# Approximate values from a learned model

[ML-DFT-r2SCAN] titanium palladium antimonide Ti₃Pd₄Sb₄ [I4̄2m, No. 121]: hole effective mass = 0.95 mₑ
[ML-DFT-r2SCAN] solid solution of technetium in platinum at a temperature of 600 K: grain boundary segregation free energy = 0.01 eV
[ML-DFT-r2SCAN] Sb₂Fe₂S₅ [Cmc2₁, No. 36]: shear modulus = 22.0 GPa
[ML-DFT-r2SCAN] Cu₄Ni₃Rh₂Au₃ intermetallic [Fdd2, No. 43]: bulk modulus B_0 = 182 GPa